Estimated by a model fitted to DFT

[surrogate r²SCAN+rVV10] Cu15Si4(110) [I-43d] on a MgCu2(110) [Fd-3m] substrate: work of separation W_sep = 3.3 J/m²
[surrogate r²SCAN+rVV10] Bi2Ru2O7(111) [Fd-3m] on a SrCuAs(0001) [P63/mmc] substrate (remark: this method failed a lab check: work of separation): work of separation W_sep = 1.8 J/m²
[surrogate r²SCAN+rVV10] Pmmn RuB2(110) on Pm-3m ErMg(100): work of separation W_sep = 3.6 J/m²
[surrogate r²SCAN+rVV10] CuGaS2(101) [I-42d] on a FeAs2(010) [Pnnm] substrate: work of separation W_sep = 0.7 J/m²
[surrogate r²SCAN+rVV10] PrH2(110) [Fm-3m] on an Al(100) [Fm-3m] substrate: work of separation W_sep = 1.3 J/m²
[surrogate r²SCAN+rVV10] Tm2O2S(0001) [P-3m1] on a KNO3(11-20) [R3m] substrate: work of separation W_sep = 0.6 J/m²
[surrogate r²SCAN+rVV10] NbSi2(10-10) [P6222] on a CuInSe2(110) [I-42d] substrate (remark: this method failed a lab check: work of separation): work of separation W_sep = 1.5 J/m²
[surrogate r²SCAN+rVV10] MgPd(100) [Pm-3m] on a Ba2ZnN2(101) [I4/mmm] substrate (remark: this method failed a lab check: work of separation): work of separation W_sep = 1.1 J/m²
[surrogate r²SCAN+rVV10] MgCu2(110) [Fd-3m] on a CaSe(100) [Fm-3m] substrate (remark: this method failed a lab check: work of separation): work of separation W_sep = 1.1 J/m²
[surrogate r²SCAN+rVV10] SrTa2O6(001) [Pnma] on a Sr3V2O8(01-12) [R-3m] substrate: work of separation W_sep = 1.1 J/m²
[surrogate r²SCAN+rVV10] Cu3Au(111) [Pm-3m] on an InSb(111)A [F-43m] substrate (remark: this method failed a lab check: work of separation): work of separation W_sep = 1.4 J/m²
[surrogate r²SCAN+rVV10] Pm-3m HfIr3(110) on Pm-3n V3Sb(110): work of separation W_sep = 7 J/m²